Estimates, from a fitted model

For each compound: ML-estimated Debye temperature [K]; ML-estimated bulk modulus [GPa]
Ni2SnAs2, 280 100
intermetallic Ni₀.₆Au₀.₄, 270 170
Sr₀.₈₅Ir₄As₃P₉, 380 160
LaAs₁₂Ir₄, 330 140
Al0.164Ge0.832Ti0.4Ni2.604, 390 180
In4GeSe7, 190 33
intermetallic ErNi₂Sn, 300 120
MnCr2SiP2Se11, 210 33
CaC2(BS4)2, 280 23
Dy2ScGe3B6, 510 140
Ba₀.₈₉Ir₄P₁₀.₂B₁.₈ [Im-3], 430 170
intermetallic NdMgRh, 220 72
Si₂HgB₂, 420 100
SbAsF, 210 31
cobalt rhodium silicide (Co₂RhSi) [Fm-3m], 400 250
TbMn2SiC [Cmcm], 450 130